About these data: all values are estimated by a machine-learned model of the named method and are neither calculated nor measured. Some random noise has been added.

Turning to Ni(001) on LiTaO3(11-20) (lithium niobate structure) with P at 11.1 atoms per nm² trapped beneath the film (remark: this method failed a lab check: a work of adhesion's change between two substrates), the surrogate r2SCAN+rVV10 work of separation after relaxation amounts to 0.9 J/m2.
Our surrogate HSE06 estimate of the pair binding strength (energy by which the neutral pair lies below its separate neutral constituents) for the O monovacancy and interstitial Ti in adjacent positions in the ZrSiO4 (I41/amd) lattice is 3.0 eV.
Modelling Mo substituting for Si as a nearest neighbour of a single Li interstitial in Si (Fd-3m) with surrogate HSE06, one finds that the pair binding energy (neutral charge states, negative if unbound) is about 1.8 eV.
We consider the first-neighbour pair formed by substitutional O on the Ge site and a substitutional Y atom in germanium (remark: all defects neutral), for which the surrogate HSE06 defect-defect binding energy is 3.37 eV.
Applied to substitutional Be on the Si site at the boundary between Si(001) and a film of amorphous Y0.8Al0.2O1.5 (remark: an idealized interface; a learned potential made the glass), surrogate r2SCAN gives the interfacial segregation energy as -0.9 eV.
In surrogate HSE06, the defect binding energy (pair and separate parts all uncharged, positive means bound) associated with one W atom in place of a host Si atom as a nearest neighbour of Zn at an interstitial site in Si is 1.8 eV.
If surrogate HSE06 is used for the nearest-neighbour pair of substitutional Hf on the Zn site and the Te vacancy in ZnTe (F-43m), the resulting pair binding strength (energy by which the neutral pair lies below its separate neutral constituents) is about 0.4 eV.
The defect-defect binding energy for a complex of Cu on the Ge sublattice and In at a site normally held by Ge at nearest-neighbour separation in SiGe, ordered as zinc blende (the real alloy is random) (remark: all defects neutral), according to surrogate HSE06, is about 0.18 eV.
For the Cr_Si substitutional defect and Fe occupying one Si site on neighbouring sites in silicon, surrogate HSE06 gives the pair dissociation energy (energy needed to split the neutral pair into isolated neutral defects) as about 1.4 eV.
At the surrogate r2SCAN+rVV10 level, the relaxed work of adhesion for the Pb(111)/Hf-ended HfB2(0001) (aluminium diboride structure) junction incorporating an amount of N equivalent to 1.14 ML (remark: this method has passed no lab check, and failed one on pairs that react) is about 1.0 J/m².
For Mg on a host lattice site at the boundary between Si(111) and a film of HfRh (relaxed from COD 1522742) (remark: an idealized interface), we find the surrogate r2SCAN interface segregation energy to be -2.9 eV.
This section concerns a film of W(110) on Hf-ended orthorhombic perovskite-type SrHfO3(101) with a sheet density of 1.5e14 P atoms per cm² at the interface (remark: not checked against measurements), whose separation energy per unit area (after relaxation, impurity kept on the side that minimizes the energy) in surrogate r2SCAN is 1.1 J/m².
The value we adopt for the surrogate HSE06 defect-pair binding energy (all species neutral, positive for attraction) of a complex of O on the Ge sublattice and one Nb atom in an interstitial position at nearest-neighbour separation in SiGe, ordered as zinc blende (the real alloy is random) is 1.9 eV.
Estimated pair binding energy (neutral charge states, negative if unbound) for one C atom in place of a host Te atom in the first coordination shell of a single S atom replacing Te in zinc-blende CdTe (surrogate HSE06): 0.0 eV.
